Approximate values from a learned model for possibly hypothetical materials (not first-principles results).

[ML-r2SCAN with HSE06 band edges] Ta5Si3/InAs(001) Schottky contact (remark: this method failed a lab check): n-type SBH = -0.35 eV
[ML-r2SCAN with HSE06 band edges] Nb3Pb/ZnTe(110) Schottky contact (remark: this method failed a lab check): n-type SBH = 1.16 eV